Machine-learning estimates, not calculations

zircon-type ZrSiO₄, Gaᵢ migration, q = +3 by ML-predicted hybrid DFT (HSE06) → migration barrier 0.32 eV
o-hafnium dioxide (Pca2₁, orthorhombic), Mo_Hf–Ta_Hf center by surrogate hybrid DFT (HSE06) → pair binding energy for neutral pair from neutral constituents (energy cost of separating the pair) 0.47 eV
zinc-blende indium(III) phosphide, Agᵢ migration, q = +2 by ML-predicted hybrid DFT (HSE06) → migration barrier 0.64 eV
α-quartz SiO2 (P3221), interstitial K next to interstitial K by estimated hybrid DFT (HSE06) → pair binding energy for (Kᵢ–Kᵢ)⁰ from Kᵢ⁻¹ + Kᵢ⁺¹ (energy cost of separating the pair) 2.11 eV